BaAlBO₄ (Pccn)    ML-estimated shear modulus    35 gigapascals
Sb2Pd3S8    ML-estimated bandgap    1.11 electron volts
EuGa₃Cu₃    ML-estimated phonon thermal conductivity    4.41 W/m·K
HfC₀.₉₃₈Al₀.₀₂₉ (space group Fm3̄m)    ML-estimated Poisson's ratio    0.18